A fitted model's guesses (not calculations).

When the (10-11) hexagonal CaCoBPd3 surface (P6/mmm, no. 191) is calculated with ML-r²SCAN, the electron work function is 3.8 eV. We ran ML-r²SCAN on the (211) surface of CaSc3Ag2Pt2 (Fm-3m) and found that its electron work function is 3.1 eV. When the (11-20) surface of Ba3SrPt8 (R3m) is calculated with ML-r²SCAN, the electron work function is 3.2 eV. When the (10-10) hexagonal Y3O surface (P63/mcm, no. 193) is calculated with ML-r²SCAN, the electron work function is 3.2 eV.